Surrogate-model predictions

With ML-predicted r2SCAN+rVV10, we obtain for a film of Ge(110) on Si(100) a separation work of 2.4 J m-2.
Calculations on RuAl(110) on TiSi2(111) (C54 structure) with ML-predicted r2SCAN+rVV10 (remark: this method has passed no lab check, and failed one on pairs that react) yield an ideal work of separation (W_sep) of 3.63 J m-2.
With ML-predicted r2SCAN+rVV10, we obtain for Pm-3m HfRu(110) on P4/nmm TmOI(001) (remark: this method failed a lab check: work of separation) a separation work of 0.83 J m-2.
Calculations on Pm-3n Nb3Ge(111) on P63/mmc Hf(0001) with ML-predicted r2SCAN+rVV10 yield a separation work of 3.73 J m-2.